Estimates, from a fitted model

ML-estimated Debye temperature [K]:
Mg$_{0.8}$Ca$_{0.2}$S: 490
La1 P1 Pt1: 261
B1 Li2 Ni3: 392
HfScAgPbS5: 240
Co1 S4 Se1 (Cmcm): 300
Al8 Er1 Zr4: 461
Ba1 Ni2 S3: 284
As3 Ba1 Ni5 (Cmcm): 314
TbPrHoPd3 (Pnma): 196
Cr2 Eu1 N2 (I4/mmm): 431
Mg$_{1.66}$Sb$_{0.34}$Pd: 283
V$_{0.03}$Ge$_{2.97}$Pb$_{5}$O$_{11}$: 231
Ag2 Si1 Te4 Zn1: 179
LaAg0.4S0.08Te1.92: 201
LaFeScO$_{0.92}$F$_{0.08}$ (P4/nmm): 315
As5 Co3 Ni2 Sr1: 321
Dy1 Mo2 Si2: 408
Ta1 Te5 Zn1: 172
Ru$_{0.14}$N$_{0.86}$: 280
Zr$_{5}$Ge$_{2.3}$Ru$_{0.7}$ (P6$_{3}$/mcm): 311
N4 Pd3 Te16: 170
Re2 Y1: 262
ZrYTi: 264
Ir$_{0.8}$Pd$_{0.2}$: 381
Mn$_{2.15}$Rh$_{0.25}$Ir$_{4.75}$B$_{2}$: 307
La$_{2.4}$Tb$_{0.6}$Ni$_{1.89}$Sn$_{7}$: 245
Ge3 Mo1 Pt2: 303
Ta$_{1.0094}$Nb$_{0.0206}$Se$_{2}$: 201
LaTbO4: 426
Se4 Si1 Zn2: 256
Co1 Ho1 O1 P1: 375
P1 Zr2: 371